# Predictions of a model fitted to DFT for materials that may not exist (not first-principles results)

At the ML-HSE06 + spin-orbit coupling level, InAs/InAsP (P fraction 0.625), strained to GaAs₀.₁₈₇₅Sb₀.₈₁₂₅ (001) (remark: this method failed a lab check) shows a valence band lineup (InAs measured from InAs₀.₃₇₅P₀.₆₂₅) of 0.2 eV.
At the ML-HSE06 + spin-orbit coupling level, In₀.₁₈₇₅Al₀.₄₃₇₅Ga₀.₃₇₅As/In₀.₂₅Ga₀.₇₅As₀.₇₅Sb₀.₂₅, strained to In₀.₂₅Ga₀.₇₅As (001) (remark: this method failed a lab check) shows a valence band lineup (In₀.₁₈₇₅Al₀.₄₃₇₅Ga₀.₃₇₅As measured from In₀.₂₅Ga₀.₇₅As₀.₇₅Sb₀.₂₅) of -0.6 eV.
At the ML-HSE06 + spin-orbit coupling level, Si0.34375Ge0.65625/Si0.28125Ge0.71875 on Ge(001) (remark: this method failed a lab check) shows a valence band lineup (Si₀.₃₄₃₇₅Ge₀.₆₅₆₂₅ measured from Si₀.₂₈₁₂₅Ge₀.₇₁₈₇₅) of 0.0 eV.
At the ML-HSE06 + spin-orbit coupling level, GaAsSb (Sb fraction 0.5)/Al₀.₃₁₂₅Ga₀.₆₈₇₅As₀.₈₁₂₅Sb₀.₁₈₇₅, strained to AlAs₀.₈₁₂₅Sb₀.₁₈₇₅ (001) (remark: this method failed a lab check) shows a valence band lineup (GaAs₀.₅Sb₀.₅ measured from Al₀.₃₁₂₅Ga₀.₆₈₇₅As₀.₈₁₂₅Sb₀.₁₈₇₅) of 0.5 eV.
At the ML-HSE06 + spin-orbit coupling level, InAlSb (In fraction 0.6875)/InGaSb (In fraction 0.875), strained to InSb (001) (remark: this method failed a lab check) shows a valence band lineup (In₀.₆₈₇₅Al₀.₃₁₂₅Sb measured from In₀.₈₇₅Ga₀.₁₂₅Sb) of -0.1 eV.
At the ML-HSE06 + spin-orbit coupling level, ZnMgS (Zn fraction 0.1875)/InGaAs (In fraction 0.3125), strained to ZnSe (110) (remark: this method failed a lab check) shows a valence band lineup (Zn₀.₁₈₇₅Mg₀.₈₁₂₅S measured from In₀.₃₁₂₅Ga₀.₆₈₇₅As) of -2.4 eV.
According to ML-HSE06 + spin-orbit coupling, InGaP (In fraction 0.5625)/HgMgS (Hg fraction 0.0625), strained to Zn₀.₂₅Mg₀.₇₅S (001) (remark: this method failed a lab check) has a valence band lineup (In₀.₅₆₂₅Ga₀.₄₃₇₅P measured from Hg₀.₀₆₂₅Mg₀.₉₃₇₅S) of 1.8 eV.
At the ML-HSE06 + spin-orbit coupling level, SiGe (Ge fraction 0.25)/GeSn (Sn fraction 0.125), strained to Ge (001) (remark: this method failed a lab check) shows a valence band lineup (Si₀.₇₅Ge₀.₂₅ measured from Ge₀.₈₇₅Sn₀.₁₂₅) of -0.7 eV.
At the ML-HSE06 + spin-orbit coupling level, In₀.₂₅Al₀.₁₂₅Ga₀.₆₂₅N/InGaN (In fraction 0.0625), strained to GaN (0001) (remark: this method failed a lab check) shows a valence band lineup (In₀.₂₅Al₀.₁₂₅Ga₀.₆₂₅N measured from In₀.₀₆₂₅Ga₀.₉₃₇₅N) of 0.1 eV.
According to ML-HSE06 + spin-orbit coupling, Si/Si0.8125Ge0.1875 on Si0.875Sn0.125(110) (remark: this method failed a lab check) has a valence band lineup (Si measured from Si₀.₈₁₂₅Ge₀.₁₈₇₅) of -0.1 eV.
At the ML-HSE06 + spin-orbit coupling level, In₀.₃₁₂₅Al₀.₆₈₇₅As₀.₃₁₂₅P₀.₃₇₅Sb₀.₃₁₂₅/AlPSb (Sb fraction 0.6875), strained to InP (001) (remark: this method failed a lab check) shows a valence band lineup (In₀.₃₁₂₅Al₀.₆₈₇₅As₀.₃₁₂₅P₀.₃₇₅Sb₀.₃₁₂₅ measured from AlP₀.₃₁₂₅Sb₀.₆₈₇₅) of -0.2 eV.
According to ML-HSE06 + spin-orbit coupling, ZnCdSe (Zn fraction 0.1875)/InAlP (In fraction 0.9375), strained to InP (001) (remark: this method failed a lab check) has a valence band lineup (Zn₀.₁₈₇₅Cd₀.₈₁₂₅Se measured from In₀.₉₃₇₅Al₀.₀₆₂₅P) of -0.3 eV.
According to ML-HSE06 + spin-orbit coupling, CdSe/HgZnSe (Hg fraction 0.125), strained to Ge (110) (remark: this method failed a lab check) has a valence band lineup (CdSe measured from Hg₀.₁₂₅Zn₀.₈₇₅Se) of 0.2 eV.
According to ML-HSE06 + spin-orbit coupling, In₀.₅Al₀.₂₅Ga₀.₂₅As/Al₀.₇₅Ga₀.₂₅As₀.₅Sb₀.₅, strained to InP (001) (remark: this method failed a lab check) has a valence band lineup (In₀.₅Al₀.₂₅Ga₀.₂₅As measured from Al₀.₇₅Ga₀.₂₅As₀.₅Sb₀.₅) of -0.2 eV.
According to ML-HSE06 + spin-orbit coupling, In₀.₅₆₂₅Ga₀.₄₃₇₅As₀.₀₆₂₅Sb₀.₉₃₇₅/In₀.₂₅Al₀.₇₅As₀.₅Sb₀.₅, strained to In₀.₃₁₂₅Ga₀.₆₈₇₅As (001) (remark: this method failed a lab check) has a valence band lineup (In₀.₅₆₂₅Ga₀.₄₃₇₅As₀.₀₆₂₅Sb₀.₉₃₇₅ measured from In₀.₂₅Al₀.₇₅As₀.₅Sb₀.₅) of 0.9 eV.
At the ML-HSE06 + spin-orbit coupling level, InAsP (P fraction 0.1875)/InAs, strained to InP (001) (remark: this method failed a lab check) shows a valence band lineup (InAs₀.₈₁₂₅P₀.₁₈₇₅ measured from InAs) of -0.1 eV.
At the ML-HSE06 + spin-orbit coupling level, Al₀.₁₈₇₅Ga₀.₈₁₂₅As₀.₇₅P₀.₂₅/AlGaAs (Al fraction 0.3125), strained to Al₀.₁₂₅Ga₀.₈₇₅P (001) (remark: this method failed a lab check) shows a valence band lineup (Al₀.₁₈₇₅Ga₀.₈₁₂₅As₀.₇₅P₀.₂₅ measured from Al₀.₃₁₂₅Ga₀.₆₈₇₅As) of -0.1 eV.
According to ML-HSE06 + spin-orbit coupling, AlGaAs (Al fraction 0.625)/InAlAs (In fraction 0.375), strained to GaAs (001) (remark: this method failed a lab check) has a valence band lineup (Al₀.₆₂₅Ga₀.₃₇₅As measured from In₀.₃₇₅Al₀.₆₂₅As) of -0.2 eV.
According to ML-HSE06 + spin-orbit coupling, In0.875Al0.125As/MgS0.625Te0.375 on InAs(001) (remark: this method failed a lab check) has a valence band lineup (In₀.₈₇₅Al₀.₁₂₅As measured from MgS₀.₆₂₅Te₀.₃₇₅) of 0.9 eV.
According to ML-HSE06 + spin-orbit coupling, In0.625Ga0.375As0.875P0.125/In0.6875Al0.3125As on InP(001) (remark: this method failed a lab check) has a valence band lineup (In₀.₆₂₅Ga₀.₃₇₅As₀.₈₇₅P₀.₁₂₅ measured from In₀.₆₈₇₅Al₀.₃₁₂₅As) of 0.1 eV.
According to ML-HSE06 + spin-orbit coupling, In₀.₂₅Al₀.₇₅P₀.₈₇₅Sb₀.₁₂₅/ZnSSe (Se fraction 0.5625), strained to GaP (110) (remark: this method failed a lab check) has a valence band lineup (In₀.₂₅Al₀.₇₅P₀.₈₇₅Sb₀.₁₂₅ measured from ZnS₀.₄₃₇₅Se₀.₅₆₂₅) of 0.9 eV.
At the ML-HSE06 + spin-orbit coupling level, In0.125Al0.375Ga0.5As0.125Sb0.875/In0.875Al0.0625Ga0.0625P on In0.75Al0.25As(001) (remark: this method failed a lab check) shows a valence band lineup (In₀.₁₂₅Al₀.₃₇₅Ga₀.₅As₀.₁₂₅Sb₀.₈₇₅ measured from In₀.₈₇₅Al₀.₀₆₂₅Ga₀.₀₆₂₅P) of 0.9 eV.
At the ML-HSE06 + spin-orbit coupling level, GaAsSb (Sb fraction 0.1875)/SiGe (Ge fraction 0.5), strained to Si₀.₈₇₅Sn₀.₁₂₅ (001) (remark: this method failed a lab check) shows a valence band lineup (GaAs₀.₈₁₂₅Sb₀.₁₈₇₅ measured from Si₀.₅Ge₀.₅) of 0.2 eV.
At the ML-HSE06 + spin-orbit coupling level, AlAsP (P fraction 0.125)/InGaP (In fraction 0.3125), strained to GaAs (001) (remark: this method failed a lab check) shows a valence band lineup (AlAs₀.₈₇₅P₀.₁₂₅ measured from In₀.₃₁₂₅Ga₀.₆₈₇₅P) of -0.2 eV.
According to ML-HSE06 + spin-orbit coupling, ZnTe/Hg0.5Zn0.5S on CdSe0.5Te0.5(001) (remark: this method failed a lab check) has a valence band lineup (ZnTe measured from Hg₀.₅Zn₀.₅S) of 0.5 eV.
At the ML-HSE06 + spin-orbit coupling level, GaAsSb (Sb fraction 0.9375)/In₀.₄₃₇₅Ga₀.₅₆₂₅As₀.₈₁₂₅P₀.₁₈₇₅, strained to InP (001) (remark: this method failed a lab check) shows a valence band lineup (GaAs₀.₀₆₂₅Sb₀.₉₃₇₅ measured from In₀.₄₃₇₅Ga₀.₅₆₂₅As₀.₈₁₂₅P₀.₁₈₇₅) of 0.8 eV.
According to ML-HSE06 + spin-orbit coupling, Si/GaAs, strained to Si (110) (remark: this method failed a lab check) has a valence band lineup (Si measured from GaAs) of -0.5 eV.
At the ML-HSE06 + spin-orbit coupling level, InAsP (P fraction 0.8125)/In₀.₅Al₀.₃₇₅Ga₀.₁₂₅As, strained to InAs (001) (remark: this method failed a lab check) shows a valence band lineup (InAs₀.₁₈₇₅P₀.₈₁₂₅ measured from In₀.₅Al₀.₃₇₅Ga₀.₁₂₅As) of -0.2 eV.
According to ML-HSE06 + spin-orbit coupling, AlAs0.1875P0.8125/In0.625Al0.375P on InP(001) (remark: this method failed a lab check) has a valence band lineup (AlAs₀.₁₈₇₅P₀.₈₁₂₅ measured from In₀.₆₂₅Al₀.₃₇₅P) of 0.0 eV.
According to ML-HSE06 + spin-orbit coupling, In0.5Al0.1875Ga0.3125P/In0.8125Ga0.1875P on Ge(110) (remark: this method failed a lab check) has a valence band lineup (In₀.₅Al₀.₁₈₇₅Ga₀.₃₁₂₅P measured from In₀.₈₁₂₅Ga₀.₁₈₇₅P) of -0.3 eV.
According to ML-HSE06 + spin-orbit coupling, GaAs₀.₅₆₂₅P₀.₃₁₂₅Sb₀.₁₂₅/AlAsSb (Sb fraction 0.75), strained to GaSb (001) (remark: this method failed a lab check) has a valence band lineup (GaAs₀.₅₆₂₅P₀.₃₁₂₅Sb₀.₁₂₅ measured from AlAs₀.₂₅Sb₀.₇₅) of 0.3 eV.
At the ML-HSE06 + spin-orbit coupling level, CdSe/InAs, strained to ZnTe (001) (remark: this method failed a lab check) shows a valence band lineup (CdSe measured from InAs) of -0.8 eV.